Formula	Space group	System	Theory	Remark	Result
ZnGa	Cmcm	(131)-oriented surface	ML-r2SCAN	-	vacuum work function 4.21 eV
YZn(110)/cubic GaN(110) Schottky contact	-	-	ML-r²SCAN+rVV10 with HSE06 band edges	this method failed a lab check	electron barrier height 0.87 eV
Zn<sub>3</sub>Ir<sub>5</sub>Pt<sub>2</sub>O<sub>25</sub>	P-1	-	ML-r2SCAN	without LO-TO splitting	highest phonon wavenumber at q = 0 (without LO–TO splitting) 807 1/cm
LiPt2Al	P4/mmm	(111) surface	ML-r2SCAN	-	surface energy σ 1.51 J/m2
Ta<sub>26</sub>Sr<sub>4.6</sub>O<sub>69.5</sub> glass	-	-	ML-r²SCAN+rVV10	a learned potential made the glass	Young's modulus 84 GPa
PtTe<sub>2</sub> monolayer/Pd(111) interface	-	-	ML-r²SCAN+rVV10 with HSE06 band edges	this method failed a lab check	electron barrier height 1.03 eV
BaMoO<sub>4</sub>(112) with a ZrSe<sub>2</sub>(0001) overlayer	-	-	ML-r²SCAN+rVV10 with HSE06 band edges	-	VBO (ZrSe<sub>2</sub> − BaMoO<sub>4</sub>) 2.25 eV
amorphous Al69Zr31 oxide	-	-	ML-r²SCAN+rVV10	a learned potential made the glass	energy of formation -3.37 eV/atom